- ZnAl₃Te₃PO (C2/c): ML-r2SCAN αV/3 at 300 K 7.4 ppm/°C
- 1L gallium selenide in contact with HfSiS: ML-r2SCAN+rVV10 unrelaxed W_sep 0.27 J m⁻²
- MgPbF₆ (R-3): ML-r2SCAN static dielectric constant κ 5.64
- glassy Te₁₅Ge₈₅: ML-r2SCAN (remark: a learned potential made the glass) static relative permittivity εr 25.9
- Zn(0001) on SrF2(110) (fluorite structure): ML-r2SCAN+rVV10 with HSE06 band edges barrier height ΦBn 3.69 eV
- Sc4C3 (I-43d), H on C's site: ML-HSE06 (remark: further charges may be stable) (0/+1) charge transition level above the VBM 0.96 eV
- β-Co (100) contact to LaAsTe (101): ML-r2SCAN+rVV10 with HSE06 band edges (remark: this method failed a lab check) barrier height ΦBn 0.16 eV
- TaON (P2₁/c), point defect Hᵢ: an ML model of the study of a defect (r2SCAN, against HSE06's band edges) (remark: further charges may be stable) defect formation energy for a midgap Fermi level, minimized over the allowed atomic chemical potentials 0.73 eV